- Cu(Bi) alloy at 500 K: ML-DFT (r2SCAN) free energy of segregation to grain boundaries -1.04 eV
- Hf in Ti at 850 K: ML-DFT (r2SCAN) free energy of segregation to grain boundaries -0.14 eV
- P solute in hcp Co at 750 K: ML-DFT (r2SCAN) free energy of segregation to grain boundaries -0.77 eV
- Ta(Mg) alloy at 700 K: ML-DFT (r2SCAN) free energy of segregation to grain boundaries -0.64 eV
- P solute in hcp Co at 700 K: ML-DFT (r2SCAN) free energy of segregation to grain boundaries -0.78 eV
- Pt(Li) alloy at 550 K: ML-DFT (r2SCAN) free energy of segregation to grain boundaries 0.01 eV
- Ta(In) alloy at 900 K: ML-DFT (r2SCAN) free energy of segregation to grain boundaries -0.34 eV
- Sc in Ni at 500 K: ML-DFT (r2SCAN) free energy of segregation to grain boundaries -0.96 eV
- Pt(F) alloy at 500 K: ML-DFT (r2SCAN) free energy of segregation to grain boundaries -0.66 eV
- Ti(O) alloy at 650 K: ML-DFT (r2SCAN) free energy of segregation to grain boundaries -0.08 eV
- Ru(Zr) alloy at 700 K: ML-DFT (r2SCAN) free energy of segregation to grain boundaries -0.62 eV
- Al(Mn) alloy at 650 K: ML-DFT (r2SCAN) free energy of segregation to grain boundaries -0.09 eV
- Ru(Ir) alloy at 700 K: ML-DFT (r2SCAN) free energy of segregation to grain boundaries -0.16 eV
- Cu(H) alloy at 500 K: ML-DFT (r2SCAN) free energy of segregation to grain boundaries -0.22 eV
- Li in Ag at 650 K: ML-DFT (r2SCAN) free energy of segregation to grain boundaries -0.09 eV
- Mo(F) alloy at 500 K: ML-DFT (r2SCAN) free energy of segregation to grain boundaries -2.70 eV
- Rh(B) alloy at 450 K: ML-DFT (r2SCAN) free energy of segregation to grain boundaries -1.22 eV
- C in Pd at 450 K: ML-DFT (r2SCAN) free energy of segregation to grain boundaries -0.29 eV
- Pt(Au) alloy at 400 K: ML-DFT (r2SCAN) free energy of segregation to grain boundaries -0.19 eV
- Tc solute in hcp Co at 750 K: ML-DFT (r2SCAN) free energy of segregation to grain boundaries -0.22 eV
- Zr in Ni at 400 K: ML-DFT (r2SCAN) free energy of segregation to grain boundaries -1.16 eV
- Cu(F) alloy at 450 K: ML-DFT (r2SCAN) free energy of segregation to grain boundaries -0.99 eV
- Sc in W at 400 K: ML-DFT (r2SCAN) free energy of segregation to grain boundaries -0.82 eV
- Be in Pd at 650 K: ML-DFT (r2SCAN) free energy of segregation to grain boundaries -0.53 eV
- Mo(Os) alloy at 600 K: ML-DFT (r2SCAN) free energy of segregation to grain boundaries -0.90 eV
- Al(F) alloy at 550 K: ML-DFT (r2SCAN) free energy of segregation to grain boundaries -0.76 eV
- Co(Zr) alloy at 900 K: ML-DFT (r2SCAN) free energy of segregation to grain boundaries -0.97 eV
- Cd in Ta at 600 K: ML-DFT (r2SCAN) free energy of segregation to grain boundaries -0.42 eV
- C in Ir at 650 K: ML-DFT (r2SCAN) free energy of segregation to grain boundaries -1.20 eV
- Co(K) alloy at 550 K: ML-DFT (r2SCAN) free energy of segregation to grain boundaries -1.88 eV
- Ni(Ca) alloy at 750 K: ML-DFT (r2SCAN) free energy of segregation to grain boundaries -1.60 eV
- Ni(V) alloy at 800 K: ML-DFT (r2SCAN) free energy of segregation to grain boundaries -0.18 eV